Estimates, from a fitted model

# ML-estimated lattice constant [Å]; ML-estimated bulk modulus B [gigapascals]; ML-estimated thermal conductivity [W/(m K)]; ML-estimated formation enthalpy [eV/atom]
CsGeNO [I4/mcm] is 7.42 51 2.69 -1.2
La2ZnS4 [Fd-3m] is 10.99 65 1.57 -2.0
MnNiF6 [P-4c2] is 4.922 30.5 3.23 -2.4
NdFe3Al4O12 [R32] is 7.99 215 5.6 -2.8
SmMn2Si1.5Ge0.5 [I4/mmm, tetragonal] is 3.998 103 6.1 -0.61
TbErSi [I4/mmm, tetragonal] is 4.277 69 6.0 -0.74
Zn0.16Ag0.84 [P-6m2, hexagonal] is 4.108 102 225 -0.03
La0.8Eu0.2Cu2Ga [R-3m, rhombohedral] is 5.947 73 12.9 -0.36
Pd2.672Au0.48Sn0.8141Si0.0339 [Pm-3m, cubic] is 3.995 156 33.8 -0.44
Fe1.926As0.0332P0.0111O3 [R-3c] is 5.196 205 9.0 -1.7
Eu2Al4Au3 [P-62m, hexagonal] is 6.54 76 16.5 -0.68
Tm3Mn3Pt1.96Au0.04Si [P-62m, hexagonal] is 7.05 109 3.05 -0.8
Cu0.6In0.24Sn0.096Ga0.064 [P6_3/mmc, hexagonal] is 6.37 95 51 -0.06